Estimates, from a fitted model

Each compound, then its ML-estimated heat of formation [eV/atom]
Ba<sub>3</sub>GeBr<sub>2</sub> is -1.7
K2CCl6 is -1.3
MnSF<sub>5</sub> is -2.2
Al<sub>5</sub>Rh<sub>2</sub> is -0.75
Cs2Sn0.9Hg0.1Br6 is -1.5
ErGaO<sub>3</sub> (No. 62) is -3.1
La2Ni0.4Mg0.6O4.15 is -3.3
TaB3 is -0.58